Calculated results with some random noise added

With approximate HSE06, we obtain for O on C's site next to interstitial O in 4H-SiC (space group P63mc) a +2/0 charge-state transition energy above the VBM of 0 eV.